Machine-learning estimates, not calculations

C2/m Sc2Si2O7(010) on P42/mnm NiF2(100); surrogate r2SCAN+rVV10; work of separation 1 J/m²
LaRh(111) [Cmcm] on MgAl₂C₂(0001) [P3̄m1]; surrogate r2SCAN+rVV10 (remark: this method failed a lab check: work of separation); work of separation 1.6 J/m²
gold(110) [Fm3̄m] on NbGa₃(001) [I4/mmm]; surrogate r2SCAN+rVV10; work of separation 2.5 J/m²
FeNi₃(110) [Pm3̄m] on Co₂FeAl(110) [Fm3̄m]; surrogate r2SCAN+rVV10; work of separation 4.2 J/m²
yttrium diboride (112̄0) [P6/mmm] on alumina(100) [C2/m]; surrogate r2SCAN+rVV10 (remark: this method failed a lab check: work of separation); work of separation 1.1 J/m²
Th₂N₂Te(101) [I4/mmm] on silver selenate (111) [Fddd]; surrogate r2SCAN+rVV10; work of separation 1.8 J/m²
P-1 CaGe2O5(010) on P63/mmc WS2(0001); surrogate r2SCAN+rVV10; work of separation 0.3 J/m²
protactinium nitride (100) [Fm3̄m] on germanium dioxide (100) [P4₂/mnm]; surrogate r2SCAN+rVV10 (remark: this method failed a lab check: work of separation); work of separation 2.7 J/m²